Estimates from a network trained on simulations (not simulated directly).

When RbLiZn2O3 (P42/mnm, #136) is calculated with ML-r2SCAN meta-GGA, the frequency of the highest longitudinal optical (LO) mode at the Γ point is 644 cm⁻¹. When Mg2Zn2O2SeS (P3m1) (at 300 K) is calculated with ML-r2SCAN meta-GGA, the upper cut-off frequency enclosing 50% of the integrated spectral thermal conductivity κ(ω) is 76.0 cm⁻¹.